Machine-learning estimates, not calculations

Task: estimate the ML-estimated r2SCAN+rVV10 result for the Ni3C(01-12) [R-3c]/Au(111) [Fm-3m] interface.
Answer: work of interfacial separation 3.3 J/m²

Task: estimate the ML-estimated r2SCAN+rVV10 result for the Mo2N(001) [I4_1/amd]/CoPt(001) [P4/mmm] interface.
Answer: work of interfacial separation 3.7 J/m²

Q: What does ML-estimated r2SCAN+rVV10 give for the Zr2Si(211) [I4/mcm]/Tm(10-11) [P6_3/mmc] interface?
A: The work of interfacial separation is 2.8 J/m².

Q: What does ML-estimated r2SCAN+rVV10 give for the Ni3Se2(11-20) [R32]/Nb(110) [Im-3m] interface?
A: The work of interfacial separation is 4.2 J/m².

Task: estimate the ML-estimated r2SCAN+rVV10 result for the Gd2BiO2(001) [I4/mmm]/Ir2Si(100) [Pnma] interface.
Answer: work of interfacial separation 3.5 J/m²

Task: estimate the ML-estimated r2SCAN+rVV10 result for the Y2C(0001) [R-3m]/NaN3(11-20) [R-3m] interface (remark: this method failed a lab check: work of separation).
Answer: work of interfacial separation 0.7 J/m²

Task: estimate the ML-estimated r2SCAN+rVV10 result for the SrMg2Bi2(0001) [P-3m1]/Sr3P2O8(0001) [R-3m] interface.
Answer: work of interfacial separation 0.7 J/m²

Task: estimate the ML-estimated r2SCAN+rVV10 result for Fd-3m SrPd2(100) on P63/mmc Re(10-10).
Answer: work of interfacial separation 3 J/m²

Task: estimate the ML-estimated r2SCAN+rVV10 result for the Lu(10-11) [P6_3/mmc]/MgB2(0001) [P6/mmm] interface.
Answer: work of interfacial separation 5.2 J/m²

Q: What does ML-estimated r2SCAN+rVV10 give for the Ti8C5(01-12) [R-3m]/Pt(100) [Fm-3m] interface?
A: The work of interfacial separation is 4.8 J/m².

Q: What does ML-estimated r2SCAN+rVV10 give for the CaZn2As2(10-11) [P-3m1]/MgCN2(01-12) [R-3m] interface?
A: The work of interfacial separation is 0.4 J/m².

Task: estimate the ML-estimated r2SCAN+rVV10 result for the TcP3(100) [Pnma]/BaCu2S2(100) [Pnma] interface.
Answer: work of interfacial separation 1.4 J/m²